crystal  space group  case  functional  remark  (0/1+) level relative to the valence band maximum [eV]
Nb2Mo3O14  #8  Cr atom occupying a Nb lattice site (Cr_Nb)  ML-r²SCAN+rVV10 with HSE06 band edges  further charges may be stable  1.39
Zn5Se4S  #160  Se antisite on the Zn site (Se_Zn)  ML-r²SCAN with HSE06 band edges  further charges may be stable  0.50
GaCuHgSiSe4  #82  Hg antisite on the Ga site (Hg_Ga)  ML-r²SCAN with HSE06 band edges  further charges may be stable  0.12
Ag2SO3  P21/c  Se on O's site  ML-HSE06 hybrid DFT  further charges may be stable  0.45
HfSnO4  P-1  interstitial Hf  ML-HSE06 hybrid DFT  further charges may be stable  3.98
Ba4Sn3O10  #139  F atom occupying an O lattice site (F_O)  ML-HSE06 hybrid DFT  further charges may be stable  3.12
Zr3O3N2  Cm  Nb on Zr's site  ML-r²SCAN with HSE06 band edges  further charges may be stable  3.12
CsAu2As  #63  H in an interstitial position (H_i)  ML-HSE06 hybrid DFT  further charges may be stable  1.03
sodium selenide (Na2Se)  #225  Cl atom occupying a Se lattice site (Cl_Se)  ML-HSE06 hybrid DFT  further charges may be stable  2.97
CuGa2AsS2  #119  Mg atom occupying a Cu lattice site (Mg_Cu)  ML-HSE06 hybrid DFT  further charges may be stable  1.13
zinc oxide (ZnO)  #186  Cl atom occupying an O lattice site (Cl_O)  ML-r²SCAN with HSE06 band edges  further charges may be stable  2.47
SrCaP2  #189  S atom occupying a P lattice site (S_P)  ML-HSE06 hybrid DFT  further charges may be stable  0.18